Output of a DFT surrogate (not simulated directly)

ML-r²SCAN run on VCrIrAl in F-43m, No. 216, neutral point defect Vac(Cr), Cr-rich limit finished: formation enthalpy = 1.1 eV
ML-r²SCAN run on NbGe2 in Cmcm, No. 63, neutral point defect V(Nb), Nb-rich limit finished: formation enthalpy = 2.5 eV
ML-r²SCAN run on Ti2TaMo3C4 in R-3m, No. 166, neutral point defect V(C), C-rich limit finished: formation enthalpy = 0.8 eV
ML-r²SCAN run on Ta2NbRh3 in Pmma, No. 51, neutral point defect V(Nb), Nb-rich limit finished: formation enthalpy = 2.3 eV
ML-r²SCAN run on Mo3Pd in Pm-3n, No. 223, neutral point defect V(Mo), Mo-rich limit finished: formation enthalpy = 2.3 eV
ML-r²SCAN run on NiPt in P63/mmc, No. 194, neutral point defect V(Ni), Ni-rich limit finished: formation enthalpy = 1.0 eV
ML-r²SCAN run on Rh3Al in Pm-3m, neutral Al vacancy, Al-rich finished: formation enthalpy = 3.8 eV
ML-r²SCAN run on GdRhFe in Pnma, No. 62, neutral point defect V(Gd), Gd-rich limit finished: formation enthalpy = 3.1 eV
ML-r²SCAN run on Ti5Cd4C3 in Pbam, No. 55, neutral point defect V(Cd), Cd-rich limit finished: formation enthalpy = 1.1 eV
ML-r2SCAN+rVV10 run on Rb2Bi2PaS6 in C2/m, No. 12, neutral point defect V(Rb), Rb-rich limit finished: formation enthalpy = 2.2 eV
ML-r²SCAN run on NiHf3O6 in C2/m, No. 12, neutral point defect V(O), O-rich limit finished: formation enthalpy = 5.6 eV
ML-r2SCAN+U run on Ga2Ta4O13 in P21/c, neutral O vacancy, O-rich finished: formation enthalpy = 5.2 eV
ML-r²SCAN run on RaSiO3 in P-1, No. 2, neutral point defect V(Ra), Ra-rich limit finished: formation enthalpy = 10.0 eV
ML-r²SCAN run on In3Mg2Cu4As6 in P31m, No. 157, neutral point defect V(In), In-rich limit finished: formation enthalpy = 1.3 eV
ML-r²SCAN run on Hf4Cr2In5 in P2/m, No. 10, neutral point defect V(Cr), Cr-rich limit finished: formation enthalpy = 0.9 eV
ML-r²SCAN run on La4Nb5Zn4Cu2Si10 in I4/m, neutral Zn vacancy, Zn-rich finished: formation enthalpy = 1.3 eV
ML-r2SCAN+U run on MgScSbAsO5 in P4/nmm, No. 129, neutral point defect V(Sc), Sc-rich limit finished: formation enthalpy = 7.9 eV
ML-r2SCAN+rVV10 run on SrO in Fm-3m, neutral O vacancy, O-rich finished: formation enthalpy = 7.0 eV
ML-r²SCAN run on TaRhPt in Imm2, No. 44, neutral point defect V(Pt), Pt-rich limit finished: formation enthalpy = 2.7 eV
ML-r²SCAN run on RaB4O7 in Pmn21, No. 31, neutral point defect V(B), B-rich limit finished: formation enthalpy = 9.7 eV
ML-r²SCAN run on YGa3Te2Rh2 in Pmma, No. 51, neutral point defect V(Ga), Ga-rich limit finished: formation enthalpy = 1.5 eV
ML-r²SCAN run on CuMnO3 in R-3, neutral O vacancy, O-rich finished: formation enthalpy = 2.9 eV
ML-r²SCAN run on La3LiSnSe7 in P63, No. 173, neutral point defect V(La), La-rich limit finished: formation enthalpy = 8.8 eV
ML-r²SCAN run on CdNi2TeO6 in R3, neutral O vacancy, O-rich finished: formation enthalpy = 2.9 eV